Compound  Method  Remark  Young's modulus [GPa]
a-Co0.54Ta0.23B0.23  ML-r2SCAN  a learned potential made the glass; the modulus is about 15% above a fully relaxed glass's  208